Surrogate-model predictions for real and hypothetical materials (not first-principles results)

Calculations on the Zr$_3$Ge(100)/AuSn(10$\bar{1}$0) interface with ML-r²SCAN+rVV10 (remark: this method failed a lab check) yield a work of separation of 2.83 J/m².
Calculations on the Cd(0001)/Mg$_2$Ge(111) interface with ML-r²SCAN+rVV10 (remark: this method failed a lab check) yield a work of separation of 0.85 J/m².
With ML-r²SCAN+rVV10, we obtain for the cubic ZnS(100)/CoAl(100) interface (remark: this method failed a lab check) a work of separation of 3.40 J/m².
Calculations on the InGa$_3$N$_4$(010) [wurtzite (11-20)]/rhombohedral InSe(0001) interface with ML-r²SCAN+rVV10 (remark: this method failed a lab check) yield a work of separation of 0.37 J/m².
Calculations on the Ge$_4$As$_2$Te$_7$(0001)/LiO(0001) interface with ML-r²SCAN+rVV10 (remark: this method failed a lab check) yield a work of separation of 0.38 J/m².
Calculations on the K(110)/Cu$_3$TaS$_4$(110) interface with ML-r²SCAN+rVV10 (remark: this method failed a lab check) yield a work of separation of 0.88 J/m².
With ML-r²SCAN+rVV10, we obtain for the CuAl$_2$(110)/Ca$_2$Sn(001) interface (remark: this method failed a lab check) a work of separation of 1.49 J/m².
With ML-r²SCAN+rVV10, we obtain for the orthorhombic SrZrO$_3$(010)/ErMg(100) interface (remark: this method failed a lab check) a work of separation of 2.59 J/m².
Calculations on the Nb(110)/monoclinic MoO$_2$(10$\bar{1}$) interface with ML-r²SCAN+rVV10 (remark: this method failed a lab check) yield a work of separation of 3.59 J/m².
With ML-r²SCAN+rVV10, we obtain for the Sb$_2$Te$_2$Se(0001)/Ga$_2$AsP(001) [zincblende (100)] interface (remark: this method failed a lab check) a work of separation of 0.39 J/m².
With ML-r²SCAN+rVV10, we obtain for the BaF$_2$(110)/tetragonal BaTiO$_3$(110) interface (remark: this method failed a lab check) a work of separation of 0.89 J/m².
Calculations on the NaCl(100)/As$_2$Se$_3$(010) interface with ML-r²SCAN+rVV10 (remark: this method failed a lab check) yield a work of separation of 0.22 J/m².
Calculations on the CaAg(010)/SiC$_2$N$_4$(100) interface with ML-r²SCAN+rVV10 (remark: this method failed a lab check) yield a work of separation of 1.58 J/m².
Calculations on the ZrIr$_3$(110)/Ca$_2$SnO$_4$(101) interface with ML-r²SCAN+rVV10 (remark: this method failed a lab check) yield a work of separation of 2.03 J/m².
With ML-r²SCAN+rVV10, we obtain for the CdF$_2$(111)/t-HfO$_2$(101) interface (remark: this method failed a lab check) a work of separation of 1.63 J/m².
Calculations on the Ir(111)/TiGa$_3$(101) interface, coincidence cell 3 with ML-r²SCAN+rVV10 (remark: this method failed a lab check) yield a work of separation of 4.64 J/m².
With ML-r²SCAN+rVV10, we obtain for the Li(100)/TlInTe$_2$(100) interface (remark: this method failed a lab check) a work of separation of 1.16 J/m².
Calculations on the BaSiO$_3$(001)/Mg$_2$PN$_3$(100) interface with ML-r²SCAN+rVV10 (remark: this method failed a lab check) yield a work of separation of 1.03 J/m².
With ML-r²SCAN+rVV10, we obtain for the W$_5$Si$_3$(110)/tetragonal BaTiO$_3$(110) interface (remark: this method failed a lab check) a work of separation of 1.86 J/m².
Calculations on the FeAl$_6$(111)/Ni$_3$C(01$\bar{1}$2) interface with ML-r²SCAN+rVV10 (remark: this method failed a lab check) yield a work of separation of 4.31 J/m².
Calculations on the Au(110)/TaC(100) interface with ML-r²SCAN+rVV10 (remark: this method failed a lab check) yield a work of separation of 1.92 J/m².
Calculations on the Pd$_7$Se$_4$(100)/NdSF(001) interface with ML-r²SCAN+rVV10 (remark: this method failed a lab check) yield a work of separation of 1.24 J/m².
Calculations on P6/mmm VB2(10-12) on P4/nmm ZrSiSe(001) with ML-r²SCAN+rVV10 (remark: this method failed a lab check) yield a work of separation of 1.73 J/m².
Calculations on the RbBr(100)/La$_2$SiO$_5$(100) interface with ML-r²SCAN+rVV10 (remark: this method failed a lab check) yield a work of separation of 0.53 J/m².
Calculations on the TiSb$_2$(110)/Ba$_5$Nb$_4$O$_{15}$(0001) interface with ML-r²SCAN+rVV10 (remark: this method failed a lab check) yield a work of separation of 0.69 J/m².
Calculations on the MnPS$_3$(001)/TiGe$_2$(111) interface with ML-r²SCAN+rVV10 (remark: this method failed a lab check) yield a work of separation of 0.33 J/m².
Calculations on the YOF(0001)/hexagonal MoTe$_2$(0001) interface with ML-r²SCAN+rVV10 (remark: this method failed a lab check) yield a work of separation of 0.27 J/m².
Calculations on Fm-3m CaF2(111) on Pmc21 ScAlN2(110) [wurtzite (10-10)] with ML-r²SCAN+rVV10 (remark: this method failed a lab check) yield a work of separation of 1.15 J/m².
Calculations on the Ba$_2$ZrS$_4$(110)/SiC$_2$N$_4$(111) interface with ML-r²SCAN+rVV10 (remark: this method failed a lab check) yield a work of separation of 0.96 J/m².
With ML-r²SCAN+rVV10, we obtain for the YPtSb(110)/rhombohedral MoS$_2$(0001) interface (remark: this method failed a lab check) a work of separation of 0.74 J/m².
Calculations on the TaB$_2$(10$\bar{1}$1)/CuGaTe$_2$(110) interface with ML-r²SCAN+rVV10 (remark: this method failed a lab check) yield a work of separation of 1.04 J/m².
With ML-r²SCAN+rVV10, we obtain for P6/mmm ThNi2(0001) on P63/mmc SrAgP(10-10) (remark: this method failed a lab check) a work of separation of 2.02 J/m².